# Approximate values from a learned model for real and hypothetical materials (not first-principles results)

We ran ML-r2SCAN meta-GGA on La2Rh3Ru [No. 166] and found that its real dielectric function ε1(633 nm) is -8.2.